Estimated by a model fitted to DFT

cubic Sc2O3, manganese–potassium defect pair (Mn(Sc)–K(Sc))
functional: ML-HSE06
complex binding energy for (K(Sc)–Mn(Sc))⁻ from K(Sc)²⁻ + Mn(Sc)⁺ (energy released on pairing): 1.05 eV

cubic InP (F-43m, no. 216), zinc–lithium defect pair (Zn(In)–Li(In))
functional: ML-predicted HSE06
remark: shallow levels aren't counted
E_c − ε(-/2-): 0.83 eV

GaP (F-43m), Ta migration by the vacancy mechanism, zinc-blende, on Ga's site, paired with a vacancy of Ga, charge -1
functional: ML-estimated HSE06
migration barrier: 2.25 eV

zinc-blende SiGe (F-43m), Ag on Ge's site next to a vacancy of Si, an ordered alloy
functional: estimated HSE06
complex binding energy for neutral defects (energy released on pairing): 1.93 eV

zinc-blende ZnS (F-43m), In on Zn's site next to P on S's site
functional: ML-HSE06
complex binding energy for E_F at the CBM (energy released on pairing): 0.66 eV

wurtzite GaN (P63mc), S on N's site next to interstitial Be
functional: estimated HSE06
complex binding energy for (S(N)–Be(i))³⁺ from S(N)⁺ + Be(i)²⁺ (energy released on pairing): -1.13 eV

zircon (ZrSiO4), beryllium–sulfur defect pair (Be(i)–S(O))
functional: estimated HSE06
complex binding energy for (S(O)–Be(i))⁴⁺ from S(O)²⁺ + Be(i)²⁺ (energy released on pairing): -1.01 eV

monoclinic ZrO2 (P2_1/c, no. 14), Te(i) diffusion, monoclinic, +6 charge state
functional: ML-estimated r²SCAN
migration barrier: 2.62 eV

periclase (MgO), cobalt–gallium defect pair (Co(i)–Ga(Mg))
functional: surrogate HSE06
complex binding energy for (Ga(Mg)–Co(i))⁰ from Ga(Mg)⁰ + Co(i)⁰ (energy released on pairing): 1.2 eV

tetragonal SnO (P4/nmm, no. 129), K(i) diffusion, tetragonal, +1 charge state
functional: ML-estimated HSE06
migration barrier: 0.52 eV

baddeleyite-type HfO2, tungsten–phosphorus defect pair (W(Hf)–P(Hf))
functional: ML-HSE06
remark: shallow levels aren't counted
E_c − ε(+/-): 1.65 eV

theta-Al2O3, scandium–sulfur defect pair (Sc(Al)–S(O))
functional: ML-estimated HSE06
complex binding energy for E_F at the VBM (energy released on pairing): 0.78 eV

h-BN, zirconium–strontium defect pair (Zr(B)–Sr(B))
functional: ML-HSE06
complex binding energy for (Sr(B)–Zr(B))²⁻ from Sr(B)⁻ + Zr(B)⁻ (energy released on pairing): 0.58 eV

3C-SiC (F-43m, no. 216), oxygen–germanium defect pair (O(C)–Ge(Si))
functional: ML-predicted HSE06
remark: shallow levels aren't counted
ε(2+/+) − E_v: 1.73 eV

hexagonal GeO2, magnesium–iodine defect pair (Mg(Ge)–I(O))
functional: surrogate HSE06
remark: shallow levels aren't counted
ε(0/-) − E_v: 2.91 eV

hexagonal AlN (P6_3mc, no. 186), Lu(i) diffusion, wurtzite, +1 charge state
functional: ML-predicted r²SCAN
migration barrier: 1.62 eV